None of the values below was calculated or measured; each is a machine-learned estimate of what the named method would yield. Some random noise has been added.

The ML-estimated HSE06 value of the complex binding energy (sum of the two neutral formation energies minus that of the neutral pair) for the first-neighbour pair formed by P occupying one S site and one Cl atom in place of a host S atom in monolayer MoS2 is about 1.9 eV.
Result for Sb on O's site next to Sr on Sn's site in alpha-SnO (P4/nmm), ML-estimated HSE06 level, pair binding energy (neutral defects, positive if bound): -0.51 eV.
The ML-estimated HSE06 value of the binding energy (positive if they attract) (between neutral defects) for a defect pair of O substituting for N and H substituting for N in β-Si3N4 is 2.76 eV.
With exchange and correlation described by ML-estimated HSE06, the binding energy (neutral pair from neutral constituents, > 0 is attractive) for Nb at the Ce position next to Zn at an interstitial site (Nb$_{\mathrm{Ce}}$–Zn$_{\mathrm{i}}$) in fluorite CeO$_2$ is 1.65 eV.
The ML-estimated HSE06 value of the complex binding energy for neutral pair from neutral constituents (energy released on pairing) for H on O's site next to Li on Al's site in α-Al2O3 (R-3c) is 2.4 eV.
Q: What is the ML-estimated HSE06 E_bind (neutral defects, > 0 is attractive) for a vacancy of Ga next to interstitial C in zinc-blende GaSb (F-43m)? A: 2.3 eV.
Applied to the nearest-neighbour pair of an added Fe atom on top of the layer and substitutional vanadium on the W site in monolayer WS2, ML-estimated HSE06 gives the binding energy (cost of moving the two defects far apart, all species neutral) as 2.14 eV.
According to ML-estimated HSE06, the binding energy E_b (neutral pair from neutral constituents, energy cost of separating the pair) for the complex formed by germanium substituting for tungsten and a zirconium interstitial defect (Ge_W–Zr_i) in tungstenite (tungsten disulfide) (P6_3/mmc) equals 2.0 eV.
According to ML-estimated HSE06, the binding energy (positive if they attract) (between neutral defects) for a complex of niobium at an interstitial site and a chromium-for-tungsten substitution in 2H-Se2W equals 3.4 eV.
Note that the ML-estimated HSE06 binding energy E_b (neutral pair from neutral constituents, isolated defects minus complex) for scandium on the indium site next to nickel on the indium site (Sc(In)–Ni(In)) in cubic In2O3 is 0.34 eV.
What does ML-estimated HSE06 give for the pair binding energy (> 0 is attractive) for neutral defects of a nearest-neighbor Zr_{C}–Al_{i} pair in cubic carbon (Fd-3m)? about 2.5 eV.
With the ML-estimated HSE06 functional, the binding energy Eb (energy cost of separating the pair) for neutral defects for a gallium-site vacancy adjacent to the nickel interstitial (V_Ga–Ni_i) in monoclinic Ga2O3 works out to about 8.4 eV.
In this work, the association energy for neutral pair from neutral constituents (positive means attraction) for a copper dopant on a titanium site next to a tellurium dopant on an oxygen site (Cu_{Ti}–Te_{O}) in rutile titanium(IV) oxide at the ML-estimated HSE06 level is about 3.9 eV.
